compound  space group  functional  predicted smallest direct band-gap energy E_g,dir [eV]
tetragonal Cs2NaNbOF5  I4mm, tetragonal  ML-HSE06  3.02
monoclinic Sr2Ni(SeO3)2Cl2  P21/c, monoclinic  ML-HSE06  5.07
tetragonal Co3Po2Br3  P4/n, tetragonal  ML-r²SCAN+rVV10  0.84
orthorhombic Be2ZnPo3  C222, orthorhombic  ML-HSE06  2.04
tetragonal ScBH11N2O2  I-42d, tetragonal  ML-HSE06  5.29
monoclinic C10H13ClO2  P21, monoclinic  ML-HSE06  4.92
Pb8ThZr6TcO24  R3  ML-HSE06  2.31
rhombohedral Hg3Ga2Se6  R3, rhombohedral  ML-HSE06  1.15